Machine-learning estimates for real and hypothetical materials (not simulated directly)

amorphous 85Al₂O₃-15Y₂O₃ (mol%)
functional: ML-r2SCAN
remark: a learned potential made the glass
per-atom formation energy: -3.22 eV per atom